Surrogate-model predictions

Formula, Theory, Remark, Interfacial work of separation [J m-2]
Ta2GaC (0001) (P63/mmc)/Nb2B3 (010) (Cmcm) stack, surrogate r2SCAN+rVV10, -, 4.68
PtCoO2 (01-12) (R-3m)/Ni3Se2 (10-11) (R32) stack, surrogate r2SCAN+rVV10, -, 1.55
Fd-3m Fe3O4(110) on Cmcm CrB(010), surrogate r2SCAN+rVV10, -, 3.78
CoAl (100) (Pm-3m)/HgCdTe2 (001) (P-4m2) [zincblende (100)] stack, surrogate r2SCAN+rVV10, this method failed a lab check: work of separation, 2.81
Ta3B2 (100) (P4/mbm)/TaIr3 (110) (Pm-3m) stack, surrogate r2SCAN+rVV10, -, 5.59
TiSi (210) (Pnma)/Hf3Ge2 (110) (P4/mbm) stack, surrogate r2SCAN+rVV10, -, 3.15
Pm-3m ThTe(100) on C2/c Bi2Se3O10(100), surrogate r2SCAN+rVV10, this method failed a lab check: work of separation, 7.27
MnPt (110) (P4/mmm)/Ho2O2Se (0001) (P-3m1) stack, surrogate r2SCAN+rVV10, this method failed a lab check: work of separation, 1.69
ZrSi2 (001) (Cmcm)/MgTe (10-10) (P63mc) stack, surrogate r2SCAN+rVV10, this method failed a lab check: work of separation, 0.84
MgSiAs2 (001) (I-42d)/PdSe2 (001) (Pbca) stack, surrogate r2SCAN+rVV10, -, 0.82
Co (0001)/Ti-terminated Ti2AlC (0001), surrogate r2SCAN+rVV10, "this method has passed no lab check, and failed one on pairs that react", 4.83
KMgF3 (110) (Pm-3m)/ZnAl2O4 (110) (Fd-3m) stack, surrogate r2SCAN+rVV10, -, 2.1
Pm-3m TiTc(111) on Fm-3m TaC(100), surrogate r2SCAN+rVV10, -, 3.6
La4Ti3O12 (0001) (R-3)/CdTe (111)A (F-43m) stack, surrogate r2SCAN+rVV10, -, 0.43
SrTe (100) (Fm-3m)/SrSi6N8 (100) (Imm2) stack, surrogate r2SCAN+rVV10, -, 1.3
CaWO4 (001) (I41/a)/TcP3 (100) (Pnma) stack, surrogate r2SCAN+rVV10, -, 0.3
P6/mmm TiB2(10-12) on P63/mmc WB2(0001), surrogate r2SCAN+rVV10, -, 5.22
NiSb (10-10) (P63/mmc)/Cs2PbCl6 (100) (Fm-3m) stack, surrogate r2SCAN+rVV10, this method failed a lab check: work of separation, 0.2
P4mm BaTiO3(100) on Pnma LaAsTe(001), surrogate r2SCAN+rVV10, -, 1.47
ZrRh3 (110) (Pm-3m)/Sb2Se3 (101) (Pnma) stack, surrogate r2SCAN+rVV10, this method failed a lab check: work of separation, 2.55
Ba (110)/TiSi (210), surrogate r2SCAN+rVV10, "this method has passed no lab check, and failed one on pairs that react", 1.6
BaMoO3 (111) (Pm-3m)/Ti (0001) (P63/mmc) stack, surrogate r2SCAN+rVV10, -, 2.98
Cu (110) (Fm-3m)/Zr2Si (101) (I4/mcm) stack, surrogate r2SCAN+rVV10, -, 3.29
NiSb (10-10) (P63/mmc)/CaS (100) (Fm-3m) stack, surrogate r2SCAN+rVV10, this method failed a lab check: work of separation, 0.35
P4/mmm MnAl(001) on Fm-3m KBr(100), surrogate r2SCAN+rVV10, this method failed a lab check: work of separation, 0.37
SrPd2 (111) (Fd-3m)/NiB (010) (Cmcm) stack, surrogate r2SCAN+rVV10, -, 2.27
IrO2 (110) (P42/mnm)/TbNiSb (110) (F-43m) stack, surrogate r2SCAN+rVV10, this method failed a lab check: work of separation, 3.14
Pm-3m HoHg(100) on I-4 Cu2ZnSnSe4(100), surrogate r2SCAN+rVV10, this method failed a lab check: work of separation, 2.99
CoGe2 (111) (Cmce)/LiPb (10-11) (R-3m) stack, surrogate r2SCAN+rVV10, -, 1.38
Gd2BiO2 (103) (I4/mmm)/PtIn2 (111) (Fm-3m) stack, surrogate r2SCAN+rVV10, -, 0.96
Pb (111)/MoO2 (010), surrogate r2SCAN+rVV10, "this method has passed no lab check, and failed one on pairs that react", 0.51
Hf (0001) (P63/mmc)/SrMoO4 (101) (I41/a) stack, surrogate r2SCAN+rVV10, this method failed a lab check: work of separation, 1.76